Estimated by a model fitted to DFT

4H-SiC, chlorine on the carbon site complexed with tellurium on the carbon site
functional: surrogate HSE06
remark: shallow levels aren't counted
transition level ε(+2/+1) measured down from the CBM: 1.12 eV

wurtzite GaN in P63mc, P on N's site next to Y on Ga's site
functional: estimated HSE06
remark: shallow levels aren't counted
transition level ε(+1/0) measured down from the CBM: 2.78 eV

HfO2 in Pca21, Ni on Hf's site next to Ta on Hf's site
functional: ML-HSE06
remark: shallow levels aren't counted
transition level ε(−2/−3) measured down from the CBM: 1 eV

monoclinic ZrO2, lanthanum on the zirconium site complexed with selenium on the oxygen site
functional: ML-predicted HSE06
remark: shallow levels aren't counted
transition level ε(+3/+1) measured down from the CBM: 4.11 eV

HfZrO4 in No. 7, carbon on the oxygen site complexed with cadmium on the hafnium site, an ordered alloy
functional: ML-predicted HSE06
remark: shallow levels aren't counted
transition level ε(+4/+2) measured down from the CBM: 2.9 eV

rhombohedral LaAlO3 in No. 167, sodium on the lanthanum site complexed with scandium on the lanthanum site
functional: estimated HSE06
remark: shallow levels aren't counted
transition level ε(0/−1) measured down from the CBM: 4.76 eV

c-In2O3, germanium on the indium site complexed with iodine on the oxygen site
functional: surrogate HSE06
remark: shallow levels aren't counted
transition level ε(+4/+2) measured down from the CBM: 2.32 eV

ZnTe in F-43m, La on Zn's site next to interstitial H
functional: surrogate HSE06
remark: shallow levels aren't counted
transition level ε(+2/0) measured down from the CBM: 1.48 eV

C in Fd-3m, Ga on C's site next to N on C's site
functional: estimated HSE06
remark: shallow levels aren't counted
transition level ε(−1/−2) measured down from the CBM: 0.07 eV

beta-Si3N4, cadmium on the silicon site complexed with lithium on the silicon site
functional: ML-estimated HSE06
remark: shallow levels aren't counted
transition level ε(−2/−3) measured down from the CBM: 3.3 eV

MgO, arsenic on the magnesium site complexed with hafnium on the magnesium site
functional: ML-predicted HSE06
remark: shallow levels aren't counted
transition level ε(−1/−2) measured down from the CBM: 0.13 eV

cubic Sc2O3 in Ia-3, Sc on O's site next to Se on O's site
functional: ML-estimated HSE06
remark: shallow levels aren't counted
transition level ε(+7/+5) measured down from the CBM: 4.99 eV